Surrogate-model predictions

{"compound": "P6/mmm LaZn5 (11-21)/R-3m PtCoO2 (0001)", "method": "ML-predicted r2SCAN+rVV10", "ideal work of separation (W_sep) [J m-2]": 4.9}